Machine-learning estimates, not calculations

estimated r2SCAN+rVV10 run on orthorhombic NiGe (011) grown on cubic CaSe (100) (remark: this method failed a lab check: work of separation) finished: work of separation = 0.62 J/m2
estimated r2SCAN+rVV10 run on tetragonal W5Si3 (101) grown on orthorhombic NbB (010) finished: work of separation = 4.71 J/m2
estimated r2SCAN+rVV10 run on hexagonal SrAs (10-10) grown on cubic NaBr (100) finished: work of separation = 0.53 J/m2
estimated r2SCAN+rVV10 run on monoclinic TaAs2 (20-1) grown on hexagonal Pt2Si3 (0001) finished: work of separation = 1.9 J/m2
estimated r2SCAN+rVV10 run on ferroelectric orthorhombic HfO2 (100) grown on monoclinic TaON (100) finished: work of separation = 3.2 J/m2
estimated r2SCAN+rVV10 run on R-3 La4Ti3O12(01-12) on R-3m Ba3P2O8(0001) finished: work of separation = 1.23 J/m2
estimated r2SCAN+rVV10 run on Pm-3m TmMg(100) on P63/mmc Re(10-10) finished: work of separation = 3.62 J/m2
estimated r2SCAN+rVV10 run on monoclinic TaSe3 (001) grown on orthorhombic BaZnF4 (010) (remark: this method failed a lab check: work of separation) finished: work of separation = 0.24 J/m2
estimated r2SCAN+rVV10 run on Pnma Co2Si(001) on Cmc21 Si2N2O(100) (remark: this method failed a lab check: work of separation) finished: work of separation = 2.57 J/m2
estimated r2SCAN+rVV10 run on TiAl (101) on pseudobrookite-type Ta3N5 (011) (remark: this method failed its lab check) finished: work of separation = 2.4 J/m2
estimated r2SCAN+rVV10 run on monoclinic MgV2O6 (001) grown on cubic BAs (110) finished: work of separation = 1.39 J/m2
estimated r2SCAN+rVV10 run on anti-Ruddlesden-Popper Ca4P2O (001) grown on cubic CaSe (100) finished: work of separation = 0.62 J/m2
estimated r2SCAN+rVV10 run on orthorhombic Nb2C (100) grown on cubic FeRh (100) finished: work of separation = 4.15 J/m2
estimated r2SCAN+rVV10 run on TiAl(101) on MoSi2(001) (molybdenum disilicide structure) (remark: this method has passed no lab check, and failed one on pairs that react) finished: work of separation = 3.54 J/m2
estimated r2SCAN+rVV10 run on I4/mmm TiGa3(001) on Pm-3m LaAlO3(100) (remark: this method failed a lab check: work of separation) finished: work of separation = 2.06 J/m2
estimated r2SCAN+rVV10 run on hexagonal Ti2InN (0001) grown on orthorhombic PtF4 (010) (remark: this method failed a lab check: work of separation) finished: work of separation = 7.53 J/m2